Output of a DFT surrogate (not calculations):

When BaMn₂As₂ (space group I4/mmm) is calculated with ML-r2SCAN, the highest phonon frequency is 248 cm-1.

When Li₃Ta₃Te₄W₂N₁₂O₃ (space group P-1) is calculated with ML-r2SCAN, the highest phonon frequency is 1061 cm-1.

When MnNiSi₂O₆ (space group C2/c) is calculated with ML-r2SCAN+U, the highest phonon frequency is 1125 cm-1.

When InBiS₃ (space group Pnma) is calculated with ML-r2SCAN+rVV10, the highest phonon frequency is 315 cm-1.

We ran ML-r2SCAN on ScVPt₂Sn₂ (space group Pmn2₁) and found that its highest phonon frequency is 277 cm-1.

We ran ML-r2SCAN+rVV10 on BiSbTe₂S (space group R3m) and found that its highest phonon frequency is 230 cm-1.

We ran ML-r2SCAN+rVV10 on TlTeCl (space group P6₃mc) and found that its highest phonon frequency is 208 cm-1.

We ran ML-r2SCAN on NiIn₅ (space group I4/mcm) and found that its highest phonon frequency is 201 cm-1.